Output of a DFT surrogate for possibly hypothetical materials (not simulated directly):

an ML model of a dielectric-dependent hybrid + spin-orbit coupling predicts that the β-(Al$_x$Ga$_{1-x}$)$_2$O$_3$ (x = 0.625)/β-Ga$_2$O$_3$ interface on a (010) β-Al$_{0.25}$Ga$_{1.75}$O$_3$ substrate (remark: this method failed a lab check) has a conduction-band offset (β-Ga$_2$O$_3$ minus β-Al$_{1.25}$Ga$_{0.75}$O$_3$) of -1.3 eV. an ML model of a dielectric-dependent hybrid + spin-orbit coupling predicts that the KTa$_x$Sb$_{1-x}$O$_3$ (x = 0.25)/KTaO$_3$ interface on a (001) Ba$_{0.5}$Sr$_{0.5}$HfO$_3$ substrate (remark: this method failed a lab check) has a conduction-band offset (KTaO$_3$ minus KTa$_{0.25}$Sb$_{0.75}$O$_3$) of 1.3 eV. an ML model of a dielectric-dependent hybrid + spin-orbit coupling gives the Ba$_x$Sr$_{1-x}$ZrO$_3$ (x = 0.5)/Ba$_x$Sr$_{1-x}$HfO$_3$ (x = 0.5) interface on a (001) PrScO$_3$ substrate (remark: this method failed a lab check) a conduction-band offset (Ba$_{0.5}$Sr$_{0.5}$HfO$_3$ minus Ba$_{0.5}$Sr$_{0.5}$ZrO$_3$) of 0.4 eV. an ML model of a dielectric-dependent hybrid + spin-orbit coupling gives the CaSnO$_3$/BaHf$_x$Sn$_{1-x}$O$_3$ (x = 0.75) interface on a (001) SrZr$_{0.25}$Sn$_{0.75}$O$_3$ substrate (remark: this method failed a lab check) a conduction-band offset (BaHf$_{0.75}$Sn$_{0.25}$O$_3$ minus CaSnO$_3$) of 1.9 eV. an ML model of a dielectric-dependent hybrid + spin-orbit coupling gives the NaSbO$_3$/PbTi$_x$Ge$_{1-x}$O$_3$ (x = 0.25) interface on a (001) LaGaO$_3$ substrate (remark: this method failed a lab check) a conduction-band offset (PbTi$_{0.25}$Ge$_{0.75}$O$_3$ minus NaSbO$_3$) of 1.1 eV. an ML model of a dielectric-dependent hybrid + spin-orbit coupling predicts that the LaAl$_x$Lu$_{1-x}$O$_3$ (x = 0.5)/SrHfO$_3$ interface on a (001) LaScO$_3$ substrate (remark: this method failed a lab check) has a conduction-band offset (SrHfO$_3$ minus LaAl$_{0.5}$Lu$_{0.5}$O$_3$) of -0.8 eV. an ML model of a dielectric-dependent hybrid + spin-orbit coupling predicts that the β-AlIn$_x$Ga$_{1-x}$O$_3$ (x = 0.5)/β-Al$_{0.5}$In$_{0.25}$Ga$_{1.25}$O$_3$ interface on a (010) β-Al$_{0.5}$In$_{0.25}$Ga$_{1.25}$O$_3$ substrate (remark: this method failed a lab check) has a conduction-band offset (β-Al$_{0.5}$In$_{0.25}$Ga$_{1.25}$O$_3$ minus β-AlIn$_{0.5}$Ga$_{0.5}$O$_3$) of 0.2 eV. an ML model of a dielectric-dependent hybrid + spin-orbit coupling predicts that the BaZr$_x$Hf$_{1-x}$O$_3$ (x = 0.25)/SrHfO$_3$ interface on a (001) Sr$_{0.5}$Pb$_{0.5}$ZrO$_3$ substrate (remark: this method failed a lab check) has a conduction-band offset (SrHfO$_3$ minus BaZr$_{0.25}$Hf$_{0.75}$O$_3$) of 0.7 eV. an ML model of a dielectric-dependent hybrid + spin-orbit coupling gives BaHf0.75Ti0.25O3/SrSnO3 on NdScO3(001) (remark: this method failed a lab check) a conduction-band offset (SrSnO$_3$ minus BaHf$_{0.75}$Ti$_{0.25}$O$_3$) of -0.6 eV. an ML model of a dielectric-dependent hybrid + spin-orbit coupling predicts that the LaScO$_3$/KTa$_x$Sb$_{1-x}$O$_3$ (x = 0.75) interface on a (001) LaScO$_3$ substrate (remark: this method failed a lab check) has a conduction-band offset (KTa$_{0.75}$Sb$_{0.25}$O$_3$ minus LaScO$_3$) of -2.4 eV. an ML model of a dielectric-dependent hybrid + spin-orbit coupling gives the SrTiO$_3$/NaTaO$_3$ interface on a (001) KTa$_{0.5}$Nb$_{0.5}$O$_3$ substrate (remark: this method failed a lab check) a conduction-band offset (NaTaO$_3$ minus SrTiO$_3$) of 0.3 eV. an ML model of a dielectric-dependent hybrid + spin-orbit coupling predicts that the AgSbO$_3$/SrSnO$_3$ interface on a (001) BaTiO$_3$ substrate (remark: this method failed a lab check) has a conduction-band offset (SrSnO$_3$ minus AgSbO$_3$) of 2.2 eV. an ML model of a dielectric-dependent hybrid + spin-orbit coupling predicts that Sr0.5Pb0.5HfO3/CaSnO3 on YInO3(001) (remark: this method failed a lab check) has a conduction-band offset (CaSnO$_3$ minus Sr$_{0.5}$Pb$_{0.5}$HfO$_3$) of -0.9 eV. an ML model of a dielectric-dependent hybrid + spin-orbit coupling gives the BaHf$_x$Sn$_{1-x}$O$_3$ (x = 0.75)/La$_x$Bi$_{1-x}$LuO$_3$ (x = 0.5) interface on a (001) SrZrO$_3$ substrate (remark: this method failed a lab check) a conduction-band offset (La$_{0.5}$Bi$_{0.5}$LuO$_3$ minus BaHf$_{0.75}$Sn$_{0.25}$O$_3$) of -0.8 eV. an ML model of a dielectric-dependent hybrid + spin-orbit coupling gives the SrHfO$_3$/SrHf$_x$Ti$_{1-x}$O$_3$ (x = 0.5) interface on a (001) KNbO$_3$ substrate (remark: this method failed a lab check) a conduction-band offset (SrHf$_{0.5}$Ti$_{0.5}$O$_3$ minus SrHfO$_3$) of -1.4 eV. an ML model of a dielectric-dependent hybrid + spin-orbit coupling predicts that the BaTiO$_3$/KTa$_x$Nb$_{1-x}$O$_3$ (x = 0.5) interface on a (001) NaTaO$_3$ substrate (remark: this method failed a lab check) has a conduction-band offset (KTa$_{0.5}$Nb$_{0.5}$O$_3$ minus BaTiO$_3$) of -0.3 eV. an ML model of a dielectric-dependent hybrid + spin-orbit coupling gives BiScO3/PbTi0.5Ge0.5O3 on SrTiO3(001) (remark: this method failed a lab check) a conduction-band offset (PbTi$_{0.5}$Ge$_{0.5}$O$_3$ minus BiScO$_3$) of -0.3 eV. an ML model of a dielectric-dependent hybrid + spin-orbit coupling gives the PbHf$_x$Ge$_{1-x}$O$_3$ (x = 0.5)/Ba$_x$Pb$_{1-x}$SnO$_3$ (x = 0.5) interface on a (001) BiInO$_3$ substrate (remark: this method failed a lab check) a conduction-band offset (Ba$_{0.5}$Pb$_{0.5}$SnO$_3$ minus PbHf$_{0.5}$Ge$_{0.5}$O$_3$) of -1.1 eV. an ML model of a dielectric-dependent hybrid + spin-orbit coupling predicts that the β-Al$_{1.5}$In$_{0.25}$Ga$_{0.25}$O$_3$/β-(Al$_x$Ga$_{1-x}$)$_2$O$_3$ (x = 0.625) interface on a (−201) β-Al$_{1.25}$In$_{0.25}$Ga$_{0.5}$O$_3$ substrate (remark: this method failed a lab check) has a conduction-band offset (β-Al$_{1.25}$Ga$_{0.75}$O$_3$ minus β-Al$_{1.5}$In$_{0.25}$Ga$_{0.25}$O$_3$) of 0.0 eV. an ML model of a dielectric-dependent hybrid + spin-orbit coupling gives β-Al1.25In0.5Ga0.25O3/β-Ga2O3 on β-Al1.25Ga0.75O3(−201) (remark: this method failed a lab check) a conduction-band offset (β-Ga$_2$O$_3$ minus β-Al$_{1.25}$In$_{0.5}$Ga$_{0.25}$O$_3$) of -0.5 eV. an ML model of a dielectric-dependent hybrid + spin-orbit coupling gives the β-Al$_x$In$_{1-x}$GaO$_3$ (x = 0.5)/β-Ga$_2$O$_3$ interface on a (010) β-AlIn$_{0.5}$Ga$_{0.5}$O$_3$ substrate (remark: this method failed a lab check) a conduction-band offset (β-Ga$_2$O$_3$ minus β-Al$_{0.5}$In$_{0.5}$GaO$_3$) of 0.0 eV. an ML model of a dielectric-dependent hybrid + spin-orbit coupling predicts that the NaTaO$_3$/BaZr$_x$Sn$_{1-x}$O$_3$ (x = 0.25) interface on a (001) CaTiO$_3$ substrate (remark: this method failed a lab check) has a conduction-band offset (BaZr$_{0.25}$Sn$_{0.75}$O$_3$ minus NaTaO$_3$) of 0.7 eV. an ML model of a dielectric-dependent hybrid + spin-orbit coupling predicts that the β-Al$_{0.75}$In$_{0.5}$Ga$_{0.75}$O$_3$/β-Ga$_2$O$_3$ interface on a (010) β-Al$_{0.5}$Ga$_{1.5}$O$_3$ substrate (remark: this method failed a lab check) has a conduction-band offset (β-Ga$_2$O$_3$ minus β-Al$_{0.75}$In$_{0.5}$Ga$_{0.75}$O$_3$) of 0.1 eV. an ML model of a dielectric-dependent hybrid + spin-orbit coupling predicts that the β-AlIn$_x$Ga$_{1-x}$O$_3$ (x = 0.25)/β-(In$_x$Ga$_{1-x}$)$_2$O$_3$ (x = 0.125) interface on a (010) β-In$_{0.25}$Ga$_{1.75}$O$_3$ substrate (remark: this method failed a lab check) has a conduction-band offset (β-In$_{0.25}$Ga$_{1.75}$O$_3$ minus β-AlIn$_{0.25}$Ga$_{0.75}$O$_3$) of -0.8 eV. an ML model of a dielectric-dependent hybrid + spin-orbit coupling predicts that the SrZr$_x$Sn$_{1-x}$O$_3$ (x = 0.75)/BiScO$_3$ interface on a (001) SrSnO$_3$ substrate (remark: this method failed a lab check) has a conduction-band offset (BiScO$_3$ minus SrZr$_{0.75}$Sn$_{0.25}$O$_3$) of -1.5 eV. an ML model of a dielectric-dependent hybrid + spin-orbit coupling gives SrTiO3/Ba0.5Pb0.5Hf0.75Ti0.25O3 on PrScO3(001) (remark: this method failed a lab check) a conduction-band offset (Ba$_{0.5}$Pb$_{0.5}$Hf$_{0.75}$Ti$_{0.25}$O$_3$ minus SrTiO$_3$) of 0.6 eV. an ML model of a dielectric-dependent hybrid + spin-orbit coupling gives the CaSnO$_3$/BaZr$_x$Ti$_{1-x}$O$_3$ (x = 0.25) interface on a (001) KTaO$_3$ substrate (remark: this method failed a lab check) a conduction-band offset (BaZr$_{0.25}$Ti$_{0.75}$O$_3$ minus CaSnO$_3$) of -0.6 eV. an ML model of a dielectric-dependent hybrid + spin-orbit coupling gives the KNbO$_3$/AgTaO$_3$ interface on a (001) KTa$_{0.25}$Nb$_{0.75}$O$_3$ substrate (remark: this method failed a lab check) a conduction-band offset (AgTaO$_3$ minus KNbO$_3$) of 0.8 eV. an ML model of a dielectric-dependent hybrid + spin-orbit coupling gives the β-AlIn$_x$Ga$_{1-x}$O$_3$ (x = 0.25)/β-Al$_x$In$_{1-x}$GaO$_3$ (x = 0.5) interface on a (010) β-Ga$_2$O$_3$ substrate (remark: this method failed a lab check) a conduction-band offset (β-Al$_{0.5}$In$_{0.5}$GaO$_3$ minus β-AlIn$_{0.25}$Ga$_{0.75}$O$_3$) of -0.7 eV. an ML model of a dielectric-dependent hybrid + spin-orbit coupling predicts that La0.5Bi0.5Al0.25Sc0.75O3/K0.5Ag0.5TaO3 on SrTiO3(001) (remark: this method failed a lab check) has a conduction-band offset (K$_{0.5}$Ag$_{0.5}$TaO$_3$ minus La$_{0.5}$Bi$_{0.5}$Al$_{0.25}$Sc$_{0.75}$O$_3$) of -0.9 eV. an ML model of a dielectric-dependent hybrid + spin-orbit coupling predicts that LaScO3/KTaO3 on K0.5Ag0.5NbO3(001) (remark: this method failed a lab check) has a conduction-band offset (KTaO$_3$ minus LaScO$_3$) of -2.6 eV. an ML model of a dielectric-dependent hybrid + spin-orbit coupling gives β-Al0.5Ga1.5O3/β-Al0.75In0.25GaO3 on β-In0.25Ga1.75O3(010) (remark: this method failed a lab check) a conduction-band offset (β-Al$_{0.75}$In$_{0.25}$GaO$_3$ minus β-Al$_{0.5}$Ga$_{1.5}$O$_3$) of 0.1 eV.